Machine-learning estimates, not calculations

{"formula": "zinc-blende GaAs", "case": "Al_Ga-Li_i complex", "xc": "surrogate HSE06", "equilibrium binding energy at mid-gap [eV]": -0.06}
{"formula": "hafnon, HfSiO4", "case": "Zr substituting for Si directly beside K on the Hf sublattice", "xc": "ML-predicted HSE06", "complex binding energy, K_Hf(-1) + Zr_Si(0) → K_Hf–Zr_Si(-1) [eV]": 0.49}
{"formula": "wurtzite BeO", "case": "Hf_Be-K_i complex", "xc": "surrogate HSE06", "defect-pair binding energy for Hf_Be(-2) + K_i(-1) → Hf_Be–K_i(-3) [eV]": 1.52}
{"formula": "wurtzite ZnO", "sg": "P63mc", "case": "complex of boron substituting for zinc and a Cl_i interstitial", "xc": "ML-predicted HSE06", "binding energy (positive if they attract) (B_Zn(+1) + Cl_i(+1) → B_Zn–Cl_i(+2)) [eV]": 0}
{"formula": "diamond cubic Si", "sg": "Fd-3m", "case": "complex of C substituting for Si and a Sc_Si substitution", "xc": "estimated HSE06", "binding energy (positive if they attract) (C_Si(0) + Sc_Si(0) → C_Si–Sc_Si(0)) [eV]": 0.91}
{"formula": "InGaZnO4", "sg": "P2/m", "case": "Ta on the Zn sublattice as a nearest neighbour of one Sr atom in place of a host Ga atom, an ordered alloy", "xc": "ML-predicted HSE06", "binding energy with the Fermi level at the valence band's top [eV]": -0.04}
{"formula": "HfZrO4", "sg": "Pc", "case": "As_Zr-N_O pair, an ordered alloy", "xc": "surrogate HSE06", "binding energy (attraction positive) for As_Zr(+1) + N_O(+3) → As_Zr–N_O(+4) [eV]": 1.03}
{"formula": "bixbyite In2O3", "case": "substitutional P on the In site paired with Se at a site normally held by O at nearest-neighbour distance", "xc": "surrogate HSE06", "binding energy (attraction positive) for P_In(+2) + Se_O(+4) → P_In–Se_O(+6) [eV]": -0.65}
{"formula": "wurtzite AlN", "sg": "P63mc", "case": "Zr-on-Al substitution and Mo substituting for Al side by side", "xc": "ML-estimated HSE06", "complex binding energy, Mo_Al(-1) + Zr_Al(-1) → Mo_Al–Zr_Al(-2) [eV]": 1.19}
{"formula": "zinc-blende ZnSe", "case": "In occupying one Zn site as a nearest neighbour of the Co_i defect", "xc": "ML-predicted HSE06", "binding energy of the complex formed via In_Zn(+1) + Co_i(+1) → In_Zn–Co_i(+2) [eV]": -0.39}
{"formula": "α-Al2O3", "sg": "R-3c", "case": "interstitial Na beside Zn in place of one Al atom", "xc": "estimated HSE06", "fixed-charge binding energy for Zn_Al(0) + Na_i(+1) → Zn_Al–Na_i(+1) [eV]": 0.3}
{"formula": "Si2N2O", "sg": "Cmc21", "case": "interstitial Li atom as a nearest neighbour of a single N atom replacing Si", "xc": "ML-estimated HSE06", "binding energy with pair and constituents neutral [eV]": 4.83}